orthorhombic La₂Pd₁₂As₇ [Pca2₁, orthorhombic] by ML-r²SCAN → intraband plasma frequency 2.02 eV
Sr4Ir9Ga5 [I4/m] by ML-r²SCAN → intraband plasma frequency 2.16 eV
TaAl2Si3Rh [P-6m2] by ML-r²SCAN → intraband plasma frequency 4.45 eV
trigonal MoGeSn₂ [P3̄m1, trigonal] by ML-r²SCAN → intraband plasma frequency 4.40 eV
Ca4Ni3Zn [Pmm2] by ML-r²SCAN → intraband plasma frequency 3.38 eV
orthorhombic Ca₄SnCd₃ [Pmma, orthorhombic] by ML-r²SCAN → intraband plasma frequency 4.03 eV
Y16Nb2P6Pt2S9 [Pm-3m] by ML-r²SCAN → intraband plasma frequency 2.45 eV
trigonal Ba₁₀Si₆Ge₂N₃ [P3̄1m, trigonal] by ML-r²SCAN → intraband plasma frequency 1.36 eV
NbNi7Mo5As4P4 [P-3m1] by ML-r²SCAN → intraband plasma frequency 2.30 eV
Tm2Sc11Al12MoRh4 [P-3m1] by ML-r²SCAN → intraband plasma frequency 2.07 eV
rhombohedral MgAu₂Zn₄ [R3̄m, rhombohedral] by ML-r²SCAN → intraband plasma frequency 7.33 eV
tetragonal CaLaMg₂ [P4/mmm, tetragonal] by ML-r²SCAN → intraband plasma frequency 3.19 eV
YPdIn5 [P4/mmm] by ML-r²SCAN → intraband plasma frequency 5.50 eV
Ge2RuC2 [P4/mbm] by ML-r²SCAN → intraband plasma frequency 4.00 eV
cubic Ti₃IrHf₂C [Fd3̄m, cubic] by ML-r²SCAN → intraband plasma frequency 1.71 eV
Ca3Pt2Zn3 [Cmcm] by ML-r²SCAN → intraband plasma frequency 3.49 eV
SrCu4Ga4 [I4/m] by ML-r²SCAN → intraband plasma frequency 3.20 eV
tetragonal La₄ScZn₅ [P4/mmm, tetragonal] by ML-r²SCAN → intraband plasma frequency 3.49 eV
rhombohedral FeTi₆Sn₄ [R3̄m, rhombohedral] by ML-r²SCAN → intraband plasma frequency 1.99 eV
CsNb6S8 [P-3] by ML-r²SCAN → intraband plasma frequency 2.08 eV
Hf3Th3Ir13Os [Pmma] by ML-r2SCAN, from the Fermi surface → directionally averaged Drude plasma energy 3.33 eV
monoclinic Pu₄ZnAgP₄Pd₆ [C2/m, monoclinic] by ML-r²SCAN → intraband plasma frequency 1.67 eV
tetragonal YCoBC [P4/nmm, tetragonal] by ML-r²SCAN → intraband plasma frequency 3.12 eV
Cu2SbS [P-3m1] by ML-r2SCAN, from the Fermi surface → directionally averaged Drude plasma energy 5.21 eV
rhombohedral Au₅Y₄Mg [R3, rhombohedral] by ML-r²SCAN → intraband plasma frequency 3.20 eV
trigonal SrLu₅Fe₂CuSi₃Ge₂ [P3m1, trigonal] by ML-r²SCAN → intraband plasma frequency 1.74 eV
TiRh3Al2 [P1] by ML-r²SCAN → intraband plasma frequency 2.12 eV
hexagonal MnCr₃CoGe₁₃ [P6̄2m, hexagonal] by ML-r²SCAN → intraband plasma frequency 2.15 eV
triclinic FeCo₇B₆ [P1, triclinic] by ML-r²SCAN → intraband plasma frequency 2.05 eV
monoclinic Mg₄Ag₃Ga₂ [C2/m, monoclinic] by ML-r²SCAN → intraband plasma frequency 6.36 eV
tetragonal Y₅Bi₄S [I4/m, tetragonal] by ML-r2SCAN+rVV10 → intraband plasma frequency 2.98 eV
YSc7Ga2Cu4 [Pmmn] by ML-r²SCAN → intraband plasma frequency 2.00 eV